Surrogate-model predictions

The N interstitial next to a Hf monovacancy in monoclinic HfO2 was studied in estimated DFT-HSE06, where its binding energy (positive if they attract) (v_Hf(-4) + N_i(-1) → v_Hf–N_i(-5)) equals -0.01 eV.